| crystal | space group | case | functional | adsorption energy of H by r2SCAN [eV] |
|---|---|---|---|---|
| Fe20Ge3B6 | Fm-3m | (331) surface | ML-r2SCAN | -0.73 |